Surrogate-model predictions for real and hypothetical materials (not first-principles results)

## SnTiF6 [P-1, No. 2]
ML-HSE06 hybrid DFT results
refractive index n: 1.67

## ordered As2Se1.5S1.5 [Pmc21, No. 26]
ML-HSE06 hybrid DFT results
refractive index n: 3.77

## Ag2Hg2SiS5 [Pmc21, No. 26]
ML-r²SCAN and r²SCAN+rVV10 results
refractive index n: 2.70

## Ba2NbN3 [C2/c, No. 15]
ML-r2SCAN meta-GGA results
refractive index n: 2.43

## Ir8Se7OF8 [P1, No. 1]
ML-r²SCAN and r²SCAN+rVV10 results
refractive index n: 2.99

## AlCr2GaW4O16 [P2/c]
ML-HSE06 hybrid DFT results
refractive index n: 2.43

## CuCdAlTe3 [C2221, No. 20]
ML-HSE06 hybrid DFT results
refractive index n: 2.77

## MnSc2O4 [Fd-3m, No. 227]
ML-HSE06, on the structure from r²SCAN+U, of the electrons alone, at long wavelengths results
refractive index n: 1.97